Estimated by a model fitted to DFT

Formula; Space group; Case; Theory; Result
α-Al2O3; -; Mn-on-Al substitution adjacent to Ga at a site normally held by Al; surrogate HSE06; binding energy, neutral complex from neutral partners 0.04 eV
wurtzite AlN; P63mc; Zr substituting for Al immediately neighbouring Br occupying one N site; ML-HSE06; complex binding energy, Br_N(0) + Zr_Al(0) → Br_N–Zr_Al(0) 1.08 eV
monoclinic HfO2; P21/c; substitutional P on the Hf site and Sc at a site normally held by Hf side by side; ML-estimated HSE06; defect-pair binding energy for P_Hf(+1) + Sc_Hf(+1) → P_Hf–Sc_Hf(+2) 0.52 eV
4H-SiC; -; first-neighbour pair formed by an extra Cu atom between lattice sites and B on the C sublattice; estimated HSE06; E_B (neutral) 3.32 eV
bixbyite In2O3; -; Li_In substitutional defect immediately neighbouring one K atom in an interstitial position; ML-predicted HSE06; binding energy (positive if they attract) (between neutral defects) 2.71 eV
hexagonal GaN; -; nearest-neighbor pair of interstitial C and a Sr atom occupying a Ga site; ML-predicted HSE06; binding energy with the Fermi level at mid-gap 1.12 eV
InGaZnO4; P2/m; first-neighbour pair formed by Se occupying one O site and a vacancy on the Ga sublattice, an ordered alloy; ML-estimated HSE06; stabilization energy of the pair in Se_O(+4) + v_Ga(0) → Se_O–v_Ga(+4) 5.74 eV
β-Ga2O3; -; molybdenum substituting for gallium paired with an oxygen interstitial; ML-estimated HSE06; binding energy for Mo_Ga(+2) + O_i(0) → Mo_Ga–O_i(+2) 0.27 eV